The ML-estimated elastic modulus of Fe3.54Ge0.46N0.95 equals 203 GPa.

The ML-estimated elastic modulus of MnPdSi equals 117 GPa.